{"formula": "C₇H₂BrF₄NO", "sg": "P1̄", "xc": "ML-r²SCAN+rVV10", "effective mass of electrons [m_e]": 5.4}
{"formula": "Ba₃KV₂O₈", "sg": "P2/c", "xc": "ML-r²SCAN+U", "effective mass of electrons [m_e]": 6.8}
{"formula": "BaAu₂SnSeS₃", "sg": "P1", "xc": "ML-r²SCAN+rVV10", "effective mass of electrons [m_e]": 0.40}
{"formula": "Fe7HgO12", "sg": "P6322", "xc": "ML-r²SCAN+U", "effective mass of electrons [m_e]": 2.69}
{"formula": "Sr₆Zr₂Sc₃FeO₁₆", "sg": "Ama2", "xc": "ML-r²SCAN+U", "effective mass of electrons [m_e]": 11.7}
{"formula": "Fe₄As₃P₄O₂₃", "sg": "P1", "xc": "ML-r²SCAN+U", "effective mass of electrons [m_e]": 21.6}
{"formula": "CsZn₄P₃", "sg": "P4/mmm", "xc": "ML-r²SCAN+rVV10", "effective mass of electrons [m_e]": 0.265}
{"formula": "Zn₂I₃F", "sg": "Cm", "xc": "ML-r²SCAN+rVV10", "effective mass of electrons [m_e]": 0.40}
{"formula": "KZn₄As₃", "sg": "P4/mmm", "xc": "ML-DFT-r2SCAN", "effective mass of electrons [m_e]": 0.232}
{"formula": "C15H18N2O", "sg": "P1", "xc": "ML-r²SCAN+rVV10", "effective mass of electrons [m_e]": 5.7}
{"formula": "K₃Ba₂UTe₆", "sg": "C2/m", "xc": "ML-r²SCAN+rVV10", "effective mass of electrons [m_e]": 5.8}
{"formula": "Cs₂MoF₆", "sg": "I4/mmm", "xc": "ML-r²SCAN+U", "effective mass of electrons [m_e]": 21.6}
{"formula": "Pu₂InO₇", "sg": "R3̄m", "xc": "ML-DFT-r2SCAN", "effective mass of electrons [m_e]": 5.0}
{"formula": "S5I2O18", "sg": "C2/c", "xc": "ML-r²SCAN+rVV10", "effective mass of electrons [m_e]": 3.8}
{"formula": "Ca2V2O7", "sg": "C2/m", "xc": "ML-DFT-r2SCAN", "effective mass of electrons [m_e]": 4.5}
{"formula": "Si₁₀H₁₀F₂Fe₂", "sg": "P1̄", "xc": "ML-r²SCAN+rVV10", "effective mass of electrons [m_e]": 1.37}
{"formula": "DyScGeTe2S2", "sg": "P-1", "xc": "ML-r²SCAN, over all directions", "effective mass of electrons [m_e]": 0.62}
{"formula": "AgScS₂", "sg": "P2₁2₁2₁", "xc": "ML-DFT-r2SCAN", "effective mass of electrons [m_e]": 1.25}
{"formula": "Sr₃ZnRu₂O₉", "sg": "P6₃/mmc", "xc": "ML-DFT-r2SCAN", "effective mass of electrons [m_e]": 5.1}
{"formula": "La₂Th₂O₇", "sg": "C2/m", "xc": "ML-HSE06 with spin-orbit coupling where it matters, over all directions", "effective mass of electrons [m_e]": 0.60}
{"formula": "KPdS₄", "sg": "C2/c", "xc": "ML-r²SCAN+rVV10", "effective mass of electrons [m_e]": 1.39}
{"formula": "InCr(BF₄)F₂", "sg": "P1", "xc": "ML-r²SCAN+U", "effective mass of electrons [m_e]": 2.49}
{"formula": "Ca₂RhO₂(AsO₄)", "sg": "Cmc2₁", "xc": "ML-DFT-r2SCAN", "effective mass of electrons [m_e]": 2.00}
{"formula": "Li₂OVS₄", "sg": "P2₁/c", "xc": "ML-DFT-r2SCAN", "effective mass of electrons [m_e]": 3.4}
{"formula": "ordered Mg₀.₇₅Zn₀.₂₅Br₂", "sg": "R3̄m", "xc": "ML-r²SCAN+rVV10", "effective mass of electrons [m_e]": 0.42}
{"formula": "Na2S·5H2O", "sg": "Cmcm", "xc": "ML-r²SCAN+rVV10", "effective mass of electrons [m_e]": 0.44}
{"formula": "Zn₃Sc₂N₄", "sg": "P6₃/mmc", "case": "carriers: electrons", "xc": "ML-HSE06 with spin-orbit coupling where it matters, over all directions", "effective mass of electrons [m_e]": 0.48}
{"formula": "Sr₁₂MnPb₃Br₂₄Cl₈", "sg": "R3̄m", "xc": "ML-r²SCAN+rVV10", "effective mass of electrons [m_e]": 1.38}
{"formula": "Y₃Li₃HfSe₈", "sg": "R3̄m", "xc": "ML-r²SCAN+rVV10", "effective mass of electrons [m_e]": 0.53}
{"formula": "Ba₂InAlTe₅", "sg": "Cmc2₁", "xc": "ML-r²SCAN+rVV10", "effective mass of electrons [m_e]": 0.36}
{"formula": "La2Ga2SeO3", "sg": "C2", "xc": "ML-DFT-r2SCAN", "effective mass of electrons [m_e]": 0.66}
{"formula": "HoMnO3", "sg": "Pnma", "xc": "ML-r²SCAN+rVV10", "effective mass of electrons [m_e]": 1.43}